Approximate values: calculated results with some random noise added.

Entry for S migration by the interstitial mechanism in AlN (P63mc, wurtzite, charge -2) (remark: r2SCAN's barrier changed by +0.35 eV from the smaller supercell to the larger, so it may not be converged in the cell's size): approximate HSE06 migration barrier (within the (0 0 1) plane) = about 1.1 eV.
Next is the Ge-H pair (Ge_La–H_i) in A-type La2O3 (remark: the host may rearrange around Ge_La–H_i(-2)), where approximate PBE0 puts the binding energy (positive if they attract) (Ge_La(-1) + H_i(-1) → Ge_La–H_i(-2)) at 0.2 eV.
Method: approximate r2SCAN (VASP, unrelaxed, k points: 4); property: segregation energy from the bulk; structure: As for Si in plane 4 (site 1, with 4 Si as neighbours) at a contact of amorphous Co0.50Si0.50 on Si, sample 1; value: -0.67 eV.
In approximate r2SCAN, the upper bound on the migration barrier (in all three dimensions) associated with the Fe–vacancy pair moving on the Ga sublattice in GaN (3- charge state, unpaired electrons: 5) is 1.9 eV.
With the approximate HSE06 functional, the binding energy (positive if they attract) (between neutral defects) for the B-Li pair (B_Si–Li_i) in Si works out to about 1.6 eV.
With approximate r2SCAN, the top of the highest hop in which the guest moves for In migration by the vacancy mechanism in GaN (P63mc, wurtzite, on Ga's site, paired with a vacancy of Ga, charge -3) is about 1.19 eV.
In this work, the electron barrier from the lower sheet into the upper for a vertical WTeS/tungsten diselenide heterostructure of monolayers at the approximate r2SCAN+rVV10 with HSE06 band edges level is -0.7 eV.
In the case of a C-on-Si substitution (CSi) in alpha-quartz SiO2 (P3_221, trigonal) (remark: some electrons of C_Si(-2) may be the host's own; the host may rearrange around C_Si(-2)), the transition level above valence band (0/-2) from approximate HSE06 is 7.71 eV.
The approximate r2SCAN+rVV10 with HSE06 band edges prediction for the valence offset (film less substrate) of SiGe (110) on a ScAlN2 (110) [wurtzite (10-10)] substrate is 1.89 eV.
The transition level below conduction band (-1/-2) that approximate HSE06 assigns to C on N's site next to a vacancy of B in BN (F-43m) (remark: C_N–v_B can rearrange into a lower defect) is 3.0 eV.
Within the approximate r2SCAN approximation, the metastable transition level above valence band (+1/0) for the Sn-Cu pair (Sn_Hf–Cu_i) in m-HfO2 takes the value 3.4 eV.
Property: hole barrier from the first layer into the second; system: the indium phosphide/In0.4375Al0.125Ga0.4375As heterojunction, pseudomorphic on InP(001); approximate HSE06 + SOC value: -0.53 eV.
Result for interstitial Zr (Zr_i) diffusion in GaSb (2+ charge state, unpaired electrons: 2) (remark: If the spin changes on the way, to 0 unpaired electrons, the barrier in r2SCAN could be as low as 1.59 eV), approximate r2SCAN level, migration barrier (in all three dimensions): 1.49 eV.
The approximate HSE06 result for the binding energy (positive if they attract) (between neutral defects) of the Nb-H pair (Nb_Mo–H_i) in 2H-MoS2 is about 1.14 eV.
